Crystal & Symmetry & System & Method & Remark & Result \\
\hline
Ag2Ni5Al2 & P-1 & - & ML-DFT (r2SCAN) & - & Drude plasma energy ħΩ_p 4.29 eV \\
BiO$_2$ (100) with a ScAlN$_2$ (100) [wurtzite (11-20)] overlayer & - & - & ML-r2SCAN+rVV10 with HSE06 band edges & - & VBM of ScAlN$_2$ relative to BiO$_2$ 1.26 eV \\
fcc rhodium & - & Fe at infinite dilution & ML-DFT (r2SCAN) & - & solution enthalpy referenced to the pure solute element -0.39 eV \\
(011)-oriented YPdPt surface & Cmcm & - & ML-DFT (r2SCAN) & - & r2SCAN-calculated hydrogen adsorption energy ΔE_H -0.63 eV \\
MgS/Al$_x$Ga$_{1-x}$As (x = 0.1875) heterostructure, (001) orientation, at the in-plane lattice constant of GaAs$_{0.375}$P$_{0.625}$ & - & - & ML-HSE06+SOC & this method failed a lab check & CBM of Al$_{0.1875}$Ga$_{0.8125}$As relative to MgS -0.19 eV \\
P63/m PrBr3(10-11) on P63/mmc MoSe2(0001), fit 2 & - & - & ML-r2SCAN+rVV10 with HSE06 band edges & 4f levels left out & VBM of PrBr$_3$ relative to MoSe$_2$ -2.36 eV \\
TiS$_2$–1L-GeSe interface & - & - & ML-r2SCAN+rVV10 with HSE06 band edges & this method failed a lab check & n-type barrier height 1.83 eV \\
interface between CdZr and HfO$_2$ & - & - & ML-DFT (r2SCAN) & a learned potential made the glass & W$_{sep}$ (unrelaxed) 1.76 J/m² \\
iridium(III) sulfide & Pbcn & Pm replacing Ir, defect formation energy minimized over growth conditions & ML-r2SCAN with HSE06 band edges & further charges may be stable & E$_{form}$ (E$_F$ at midgap) 2.93 eV \\
Ge$_4$Se$_{63}$Te$_{33}$ glass & - & - & ML-r2SCAN with HSE06's shift & a learned potential made the glass; this method failed a lab check & estimated Tauc bandgap E$_g$ 0.89 eV \\
ZnIn$_2$Se$_4$ (100) on CuInS$_2$ (110), fit 2 & - & - & ML-r2SCAN+rVV10 & this method failed a lab check & work of separation (WoS) 0.37 J/m² \\
Mn$_5$Hg & Cmmm & - & ML-DFT (r2SCAN) & - & rigidity modulus 47.2 GPa \\